| compound | space group | case | method | remark | result |
|---|---|---|---|---|---|
| CuBaMo2O8 | P1 | - | ML-HSE06 | - | estimated band gap 3.74 eV |
| Al0.1875Ga0.8125N/In0.125Ga0.875N on GaN(0001) | - | - | ML-HSE06 + SOC | this method failed a lab check | electron barrier from the first layer into the second -0.57 eV |
| hexagonal Hf(0001) on orthorhombic Ag2BaSnSe4(100) | - | - | ML-r2SCAN+rVV10 with HSE06 band edges | this method failed a lab check | electron barrier 0.73 eV |
| rhombohedral SrAl$_2$As$_2$ | R$\bar{3}$m | interstitial As (As$_\text{i}$), in the growth limit that most favours this defect | ML-r2SCAN+rVV10 with HSE06 band edges | further charges may be stable | formation energy with Fermi level in mid gap 2.25 eV |